{"formula": "Cs2Mg3InAgTe5", "sg": "C2/c", "case": "at 300 K", "xc": "ML-r2SCAN+rVV10", "percentage contribution of four-phonon processes to the scattering of heat-carrying phonons": 20.0}